{"formula": "SrLaGa3O7", "sg": "Cmm2", "xc": "ML-r²SCAN+rVV10", "modulus of rigidity [GPa]": 46.3}
{"formula": "amorphous Si64Al36 oxynitride with 29% N", "xc": "an ML model of a learned potential", "volumetric mass density [g cm⁻³]": 2.68}
{"formula": "Rb2LiGaF6", "sg": "Fm-3m", "xc": "ML-r2SCAN", "electronic dielectric permittivity εel (r2SCAN meta-GGA)": 2.17}
{"formula": "GaP (110)–NbS interface", "xc": "ML-r²SCAN with HSE06 band edges", "remark": "this method failed a lab check", "n-type Schottky barrier [eV]": 1.16}
{"formula": "orthominasragrite (VO(SO4)·5H2O)", "xc": "ML-r²SCAN+U", "predicted band gap Eg [eV]": 2.71}
{"formula": "Im-3m Ta(110) on Fm-3m SrS(100)", "xc": "ML-r²SCAN+rVV10 with HSE06 band edges", "remark": "this method failed a lab check", "n-type Schottky barrier [eV]": 0.17}
{"formula": "Li2CaSb2O7", "sg": "Cmcm", "xc": "ML-r2SCAN", "mh* [m_0]": 2.66}
{"formula": "amorphous Si72Mg28 oxynitride with 75% N", "xc": "ML-r2SCAN", "remark": "a learned potential made the glass", "static dielectric constant": 9.1}
{"formula": "TiCo2Al3", "sg": "P4/mmm", "xc": "ML-r2SCAN", "predicted band gap Eg [eV]": 0.00}
{"formula": "NaCl (110)/MgAl2O4 (110) heterojunction, fit 2", "xc": "ML-r²SCAN+rVV10 with HSE06 band edges", "ΔEv (film relative to the substrate) [eV]": -0.45}
{"formula": "MgF2 (101) deposited on AlP (100)", "xc": "ML-r²SCAN+rVV10", "remark": "this method failed a lab check", "W_sep [J/m2]": 1.01}
{"formula": "AlSb0.25P0.75–Ga0.375In0.625P heterointerface grown on GaAs(001)", "xc": "ML-HSE06 + SOC", "remark": "this method failed a lab check", "ΔEv (first layer relative to the second layer) [eV]": 0.13}
{"formula": "Y17O21N3", "sg": "P1", "case": "Mn on O's site", "xc": "ML-r²SCAN with HSE06 band edges", "remark": "further charges may be stable", "trap level Et − Ev (+/0) [eV]": 2.02}
{"formula": "ordered Sn0.6Ge0.4O", "sg": "P21", "xc": "ML-HSE06+D3", "formation energy per atom [eV/atom]": -1.28}
{"formula": "Ra3Ge6O12N2", "sg": "P-3", "case": "calculated at 300 K", "xc": "ML-r2SCAN", "κL (isotopically pure) [W m-1 K-1]": 1.70}
{"formula": "Ca2VO3(10-12)", "sg": "P-3m1", "xc": "ML-RPBE", "hydrogen adsorption energy calculated with the RPBE functional [eV]": -0.06}